Estimated by a model fitted to DFT

surrogate r2SCAN predicts that N migration by the vacancy mechanism in HfO2 [Pca21] (polar orthorhombic, on O's site, paired with a vacancy of O, charge +1) has a migration barrier of 1.24 eV.

estimated r2SCAN predicts that interstitial I diffusion in θ-Al$_2$O$_3$ (+3 charge state) has a migration barrier of 1.19 eV.

estimated r2SCAN gives vacancy-mediated Br diffusion on the Au sublattice in Au a migration barrier of 0.53 eV.

ML-estimated r2SCAN predicts that I migration by the interstitial mechanism in Ga2O3 [C2/m] (β-phase, charge +3) has a migration barrier of 0.9 eV.

surrogate r2SCAN predicts that Ga migration by the interstitial mechanism in ZnTe [F-43m] (zinc-blende, charge +1) has a migration barrier of 0.97 eV.

ML-r2SCAN predicts that interstitial W diffusion in bulk 2H-MoS$_2$ (+3 charge state) has a migration barrier of 1.45 eV.

estimated r2SCAN gives C migration by the interstitial mechanism in CdTe [F-43m] (zinc-blende, charge +2) a migration barrier of 0.75 eV.

estimated HSE06 predicts that interstitial Fe diffusion in ZnO (+3 charge state) has a migration barrier of 0.86 eV.

ML-predicted r2SCAN gives interstitial P diffusion in rutile GeO$_2$ (+1 charge state) a migration barrier of 1.49 eV.

surrogate r2SCAN predicts that vacancy-mediated Nb diffusion on the Ti sublattice in rock-salt TiC has a migration barrier of 5.56 eV.

ML-predicted r2SCAN predicts that Cr migration by the interstitial mechanism in BN [F-43m] (zinc-blende, charge +1) has a migration barrier of 2 eV.

ML-predicted r2SCAN predicts that interstitial Ti diffusion in ZnSe (+2 charge state) has a migration barrier of 1.21 eV.